Estimates, from a fitted model

Table. ML-estimated electron affinity χ [eV].
AlAs3N3Br3I6 3.9
Na3PF8 1.0
FeTiH6I3O 3.8
CoNa3F6 3.7
Si0.08Ge0.92S 3.9
H6CI3NO 3.4
Fe4BaSe9Si2 4.2
DyCsCl4 1.4